# Estimates from a network trained on simulations for possibly hypothetical materials

non-crystalline Ge₁₂P₆₀Se₂₈ (at.%) | ML-r2SCAN+rVV10 (remark: a learned potential made the glass) | Young's modulus: 26.3 GPa
BiGa₂NaAlSb₇(010) slab (space group Pmn2₁) | ML-r2SCAN+rVV10 | surface energy: 0.44 J/m²
Ge₃As₄ (space group Pnma), temperature: 300 | ML-DFT (r2SCAN) | mean lattice thermal conductivity with one isotope of each element at 300 K by the Boltzmann equation in r2SCAN: 10.7 W/(m K)
AuMn(510) slab (space group C2/m) | ML-DFT (r2SCAN) | work function: 4.49 eV
Ga₃RhCu₆ (space group P2₁/m) | ML-DFT (r2SCAN) | shear modulus: 46.7 GPa
non-crystalline Si₀.₅₅Sr₀.₃B₀.₁₅O₀.₆₃₄N₀.₆₆ | ML-r2SCAN+rVV10 (remark: a learned potential made the glass) | formation energy: -2.07 eV/atom
HgCdZn₂La₄Te₁₀ (space group Cmc2₁), Zr_La defect, in the growth that favours it most | ML-r2SCAN+rVV10 with HSE06 band edges (remark: further charges may be stable) | formation energy with Fermi level in mid gap: 1.23 eV
In₇Cu₈BiSe₈S₈ (space group C2) | ML-r2SCANh | estimated band gap: 0.75 eV
β-Al₁.₅In₀.₂₅Ga₀.₂₅O₃/β-(Al₀.₃₇₅Ga₀.₆₂₅)₂O₃ heterostructure, coherently strained to (2̄01)-oriented β-Al₁.₅In₀.₂₅Ga₀.₂₅O₃ | an ML model of a dielectric-dependent hybrid + SOC (remark: this method failed a lab check) | hole barrier from the first layer into the second: -0.01 eV
ScNiSi on top of β-Ga₂O₃(100) | ML-r2SCAN with HSE06 band edges (remark: this method failed a lab check) | electron barrier: 0.07 eV
LiRhSnO4 (space group P4/mmm) | ML-DFT (r2SCAN) (remark: without LO-TO splitting) | top optical phonon: 685 cm⁻¹
non-crystalline (HfO₂)₀.₅₇₆(SiO₂)₀.₂₉₄(Y₂O₃)₀.₁₃ | ML-r2SCAN+rVV10 (remark: a learned potential made the glass) | Young's modulus: 117 GPa
Ba7Fe7P2Pt (space group I4/mmm) | ML-r2SCAN+rVV10 | energy of formation: -0.26 eV per atom
MoHf in contact with a-HfSiO₄ | ML-DFT (r2SCAN) (remark: a learned potential made the glass; this method failed a lab check) | effective work function: 3.98 eV
CsAuNpS3 (space group Cmcm) | ML-r2SCAN+rVV10 | bulk modulus: 37.8 GPa
Sb on top of AlSb(110) | ML-DFT (r2SCAN) | interface energy: 0.58 J/m²